# Approximate values from a learned model for possibly hypothetical materials (not simulated directly)

## LiPa₈S₁₇ in C2/m, no. 12
ML-r2SCAN results
ΔH_f: -1.95 eV/atom

## Mg₂Cd₃SeS₄ in I4̄m2, no. 119
ML-r2SCAN results
remark: without LO-TO splitting
top zone-centre optical mode: 357 cm⁻¹